Machine-learning estimates, not calculations

We ran ML-estimated r²SCAN+rVV10 on P-3m1 PdTe2(0001) on Cmcm ZrTe5(010) and found that its interfacial work of separation is 0.29 J/m2.

When the Mo(110)/Ga2O3(010) (β-gallia structure) interface is calculated with ML-estimated r²SCAN+rVV10 (remark: this method failed a lab check: a work of adhesion's change between two substrates), the interfacial work of separation is 2.96 J/m2.

When R-3m RbErS2(10-11) on P-3m1 SrMg2As2(0001) is calculated with ML-estimated r²SCAN+rVV10, the interfacial work of separation is 0.5 J/m2.

We ran ML-estimated r²SCAN+rVV10 on P6/mmm TiB2(0001) on R-3m La2GeI2(0001) (remark: this method failed a lab check: work of separation) and found that its interfacial work of separation is 0.92 J/m2.

We ran ML-estimated r²SCAN+rVV10 on W5Si3(101) deposited on Ti5Te4(110) and found that its interfacial work of separation is 1.74 J/m2.

When the Ag(001)/TaC(001) (rock salt structure) interface is calculated with ML-estimated r²SCAN+rVV10 (remark: this method has passed no lab check, and failed one on pairs that react), the interfacial work of separation is 1.66 J/m2.

We ran ML-estimated r²SCAN+rVV10 on Ca4Bi2O(001) deposited on Ba2ZnAs2(010) and found that its interfacial work of separation is 0.88 J/m2.

When Fm-3m Pt(111) on P42/mnm RuO2(101) is calculated with ML-estimated r²SCAN+rVV10, the interfacial work of separation is 1.95 J/m2.